Compound; Symmetry; Case; Theory; Formation energy [eV]
Y7TiI12; R-3, no. 148; neutral V_Ti, Ti-rich chemical potentials; ML-r²SCAN+rVV10; 1.0
Ti2RhIn; Fm-3m, no. 225; neutral V_In, In-rich chemical potentials; ML-DFT-r2SCAN; 1.2
ScAlO3; Pbcn; neutral O vacancy, O-rich; ML-DFT-r2SCAN; 6.7
SrCuMg4; Cmcm, no. 63; neutral V_Mg, Mg-rich chemical potentials; ML-DFT-r2SCAN; 0.9
ZnCoSn2O6; P1; neutral Sn vacancy, Sn-rich; ML-r²SCAN+U; 7.5
TiSnO4; I-4m2; neutral Sn vacancy, Sn-rich; ML-DFT-r2SCAN; 9.6
SrCd4O5; I-4; neutral O vacancy, O-rich; ML-DFT-r2SCAN; 2.6
BaBi(BO3)F2; P6_3/m, no. 176; neutral V_B, B-rich chemical potentials; ML-DFT-r2SCAN; 9.4
Cs3Rb3AgSn6Bi6As15; C2/m; neutral Cs vacancy, Cs-rich; ML-DFT-r2SCAN; 2.6
Sr6CaMg3MnGa12Ge11; P-4m2, no. 115; neutral V_Sr, Sr-rich chemical potentials; ML-DFT-r2SCAN; 2.8
SrDyYO4; Pnma, no. 62; neutral V_O, O-rich chemical potentials; ML-DFT-r2SCAN; 7.0
TiRh3Al2; P-3m1, no. 164; neutral V_Rh, Rh-rich chemical potentials; ML-DFT-r2SCAN; 1.6